# Surrogate-model predictions for real and hypothetical materials (not calculations)

When Tl2Ag2SnTe4 (Fmm2) is calculated with ML-r²SCAN, the optical dielectric constant calculated with r2SCAN is 13.3.
We ran ML-HSE06, on the structure from r2SCAN on FrIn6B6OsO20 (P63/mmc) and found that its ion-clamped dielectric constant is 3.37.
We ran ML-HSE on Fr3Ge4C11F39 (P-1) and found that its ion-clamped dielectric constant is 2.00.
We ran ML-r²SCAN on BaNi10B4O19 (Pmn2_1) and found that its ion-clamped dielectric constant is 7.85.
When Sr2AlNbO6 (Fm-3m) is calculated with ML-r²SCAN, the ion-clamped dielectric constant is 4.25.
We ran ML-r²SCAN on AlSi2As (I-42d) and found that its ion-clamped dielectric constant is 10.5.
We ran ML-r2SCANh on TmCuMo2O8 (P2/c) and found that its ion-clamped dielectric constant is 6.44.
When K6Co2O5 (P4_2/mnm) is calculated with ML-HSE06, on the structure from r2SCAN+U, the optical dielectric constant ε∞ calculated with HSE06 is 2.90.